These calculated values have been blurred a little, so none is exact.

For the migration energy (Em) for three-dimensional transport for Ru migration by the interstitial mechanism in BN (F-43m, zinc-blende, charge +2), the approximate HSE06 hybrid DFT value is about 3.81 eV.
Approximate r2SCAN meta-GGA predicts the migration barrier within the (0 0 1) plane for Cl interstitial migration in O₂Zr (P4₂/nmc, tetragonal, charge state +1) (remark: r2SCAN's barrier changed by -1.27 eV from the smaller supercell to the larger, so it may not be converged in the cell's size; With this defect the whole of the smaller supercell can distort from the tetragonal structure, and fall in r2SCAN by 1.2 eV) to be 0.79 eV.
The approximate HSE06 hybrid DFT data give the migration energy (Em) for three-dimensional transport for N interstitial migration in Cu₂O (Pn3̄m, cuprite, charge state +1, unpaired electrons: 2) as 0.9 eV.
Method: approximate r2SCAN meta-GGA; property: migration energy (Em) for three-dimensional transport; structure: Ga interstitial migration in MgO (charge state +3); value: 1.19 eV.
Within approximate HSE06 hybrid DFT, the migration barrier within the (0 0 1) plane for Au interstitial migration in BeO (P6₃mc, wurtzite, charge state +1) comes to about 0.93 eV.
For the migration energy barrier along the [0 0 1] direction for vanadium interstitial migration in HfO₂ (Pca2₁, polar orthorhombic, charge state +2, unpaired electrons: 3) (remark: r2SCAN's barrier changed by +0.32 eV from the smaller supercell to the larger, so it may not be converged in the cell's size), the approximate HSE06 hybrid DFT value is 2.99 eV.
